compound & symmetry & case & functional & ionization potential [eV] \\
\hline
Ag$_2$ZnSiSe$_4$(10$\bar{1}$4) & R$\bar{3}$m & - & ML-r²SCAN & 5.3 \\
CaInGe$_4$N$_7$(11$\bar{2}$0) & P6$_3$mc & - & ML-r²SCAN & 5.7 \\
Fe6WO12 & P-1 & (101) surface & ML-r²SCAN & 6.6 \\
HgInO(OH)$_2$Br(010) & Cm & - & ML-r²SCAN+rVV10 & 6.6 \\